Properties predicted by machine learning for possibly hypothetical materials (not calculations):

Calculations on AuSr/HfO2, interfacial oxygen 2 nm⁻² with ML-DFT-r2SCAN (remark: a learned potential made the glass) yield a rigid work of separation of 2.51 J/m^2. Calculations on V(Y) in Ca2YSbO6 (P21/c) with ML-DD-RSH-CAM (remark: further charges may be stable) yield a (0/-) thermodynamic transition level above the valence band edge of 2.60 eV.